These calculated values have been blurred a little, so none is exact.

Q: What is the approximate r²SCAN E(d = 4.5 Å) − E(nearest pair) for q = -2 (lowest found) for magnesium substituting for gallium next to magnesium substituting for gallium in GaN? A: about -0.21 eV.
Approximate r²SCAN | O on N's site next to Y on Al's site in wurtzite AlN (P63mc) | E(d = 3.64 Å) − E(nearest pair) for q = +1 (lowest found) | 0.64 eV
The approximate r²SCAN data give the E(d = 4.81 Å) − E(nearest pair) for q = +1 (lowest found) for chlorine substituting for selenium next to molybdenum substituting for tungsten in 2H-WSe2 as -0.1 eV.
In the approximate r²SCAN description of fluorine substituting for oxygen next to nitrogen substituting for oxygen in cubic Sc2O3 (Ia-3), the E(d = 4.34 Å) − E(nearest pair) for q = 0 (lowest found) is 0.10 eV.
The entry for nitrogen substituting for oxygen next to strontium substituting for hafnium in ZrHfO4 (Pc, ordered alloy phase) records the approximate r²SCAN E(d = 4.04 Å) − E(nearest pair) for q = -3 (lowest found) as -0.29 eV.
For an oxygen divacancy in rutile TiO2 (remark: sensitive to the host's soft mode; v_O–v_O(+4) may not be converged), we find the approximate r²SCAN E(d = 3.96 Å) − E(nearest pair) for q = +4 (lowest found) to be 2.22 eV.
Question: For a gallium antisite on the zinc site next to magnesium substituting for zinc in ZnGaInO4 (P2/m, ordered alloy phase), what is the E(d = 4.61 Å) − E(nearest pair) for q = +1 (lowest found) in approximate r²SCAN? Answer: -0.03 eV.
Applied to a substitutional beryllium impurity next to a substitutional tin impurity in cubic diamond (C), approximate r²SCAN gives the E(d = 2.95 Å) − E(nearest pair) for q = -2 (lowest found) as about -1.8 eV.
With exchange and correlation described by approximate r²SCAN, the E(d = 4.52 Å) − E(nearest pair) for q = -1 (lowest found) for a substitutional phosphorus impurity next to a substitutional zinc impurity in Si is 0.74 eV.
The approximate r²SCAN data give the E(d = 3.61 Å) − E(nearest pair) for q = -2 (lowest found) for boron substituting for carbon next to boron substituting for silicon in 3C-SiC (F-43m) as about -0.4 eV.
When tin substituting for gallium next to a zinc antisite on the gallium site in ZnGaInO4 (P2/m, ordered alloy phase) is treated with approximate r²SCAN, the E(d = 4.51 Å) − E(nearest pair) for q = 0 (lowest found) is 0.02 eV.
Based on approximate r²SCAN, the E(d = 4.37 Å) − E(nearest pair) for q = 0 (lowest found) for fluorine substituting for oxygen next to yttrium substituting for zirconium in zircon (ZrSiO4) is estimated at about 0.18 eV.
